Estimates from a network trained on simulations for materials that may not exist (not simulated directly)

A titanium monovacancy in MgCaTi2O6 in Pmc21, no. 26 was studied in ML-r²SCAN with HSE06 band edges (remark: further charges may be stable), where its transition level ε(+/0) measured down from the CBM equals 2.92 eV.
Within ML-r²SCAN+rVV10 with HSE06 band edges, Li on Ca's site in CaCdTe2 in R3m (remark: further charges may be stable) is found to have a transition level ε(+/0) measured down from the CBM of 1.97 eV.
Within ML-r²SCAN with HSE06 band edges, fluorine on the oxygen site in La2MgSnO6 in P21/c, no. 14 (remark: further charges may be stable) is found to have a transition level ε(+/0) measured down from the CBM of 1.01 eV.
Au on Ca's site in BaCa5Te6 in C2/m was studied in ML-DD-RSH-CAM (remark: further charges may be stable), where its transition level ε(+/0) measured down from the CBM equals 2.13 eV.
Dysprosium on the mercury site in HgSe in P3221, no. 154 was studied in ML-r²SCAN+rVV10 with HSE06 band edges (remark: further charges may be stable; 4f levels left out), where its transition level ε(+/0) measured down from the CBM equals 0.04 eV.
The yttrium self-interstitial in YNbO4 in P2/c, no. 13 was studied in ML-r²SCAN with HSE06 band edges (remark: further charges may be stable), where its transition level ε(+/0) measured down from the CBM equals 0.88 eV.
Within ML-DFT-HSE06, fluorine on the sulfur site in Sc2S3 in Fddd, no. 70 (remark: further charges may be stable) is found to have a transition level ε(+/0) measured down from the CBM of 0.00 eV.
Magnesium on the copper site in Cu2CdGeS4 in Pmn21, no. 31 was studied in ML-DFT-HSE06 (remark: further charges may be stable), where its transition level ε(+/0) measured down from the CBM equals 0.00 eV.